Estimated by a model fitted to DFT

a film of TiAl (101) on ZnAl$_2$O$_4$ (001) (spinel type) was studied in ML-predicted r2SCAN+rVV10 (remark: this method failed a lab check: a work of adhesion's change between two substrates), where its work of separation equals 1.47 J/m².
a film of TiAl (101) on LaScO$_3$ (010) (orthorhombic perovskite type) was studied in ML-predicted r2SCAN+rVV10 (remark: this method failed a lab check: a work of adhesion's change between two substrates), where its work of separation equals 1.76 J/m².